{"formula": "Cu2SnTe2Se", "sg": "#44", "case": "(010) face", "xc": "ML-r²SCAN", "electron work function [eV]": 4.78}
{"formula": "TiGe2 on AlGaAs2(110)", "xc": "ML-r2SCAN with HSE06 band edges", "remark": "this method failed a lab check", "Schottky barrier Φn [eV]": 0.81}